formula, space group, theory, elastic constant C66 [GPa]
MnMoO4, I41md, ML-DFT (r2SCAN), 19.6
orthorhombic Mn₃O₆Ta, Cmc2₁, ML-r2SCAN+U and HSE06, 37.1
triclinic Ca₂Ga₃, P-1, ML-DFT (r2SCAN), 34.9
tetragonal AgGeInS₄, I-4, ML-r2SCAN+rVV10 and r2SCAN, 18.8
Rb2BaF4, I4/mmm, ML-r2SCAN+U, 10.2
tetragonal Al₁₀Ca₂Pt, I4/mmm, ML-DFT (r2SCAN), 37.2
SrPr2PtO6, P21/c, ML-DFT (r2SCAN), 72.6
monoclinic Ca₂Mg₈Pd, Pm, ML-DFT (r2SCAN), 24.8
tetragonal Co₄Hf₅Ni, P4/mmm, ML-DFT (r2SCAN), 76.2
TiP2O8, P-4n2, ML-r2SCAN+rVV10, 39.0
monoclinic AuF₃Zn, P2₁/c, ML-DFT (r2SCAN), 19.0
tetragonal CoCuZr₄, P4/mcc, ML-DFT (r2SCAN), 15.0
orthorhombic KSe₃Ta, Pnma, ML-DFT (r2SCAN), 15.0
tetragonal Er₂Ni₃RhSi₄, P-4m2, ML-DFT (r2SCAN), 74.4
monoclinic Ho₂O₆Ta₇, C2/m, ML-DFT (r2SCAN), 106.2
Ca2PtAg8, P4/mmm, ML-DFT (r2SCAN), 27.3
monoclinic Mo₄Pa₃Ti₄, C2/m, ML-DFT (r2SCAN), 40.6
orthorhombic F₇HfPdTl, Pnna, ML-DFT (r2SCAN), 17.9
Sc2O2(O2), Amm2, ML-DFT (r2SCAN), 102.5
orthorhombic NiPdPtZr, Pmmm, ML-DFT (r2SCAN), 112.8
monoclinic Ba₂CrDyO₆, P2₁/c, ML-r2SCAN+U, 71.0
monoclinic Ag₂HgS₂Se₂Si, C2, ML-r2SCAN+rVV10, 17.1
tetragonal Au₂PbPd₉, P4/mmm, ML-DFT (r2SCAN), 59.8
LaPtF7, P21/c, ML-DFT (r2SCAN), 29.6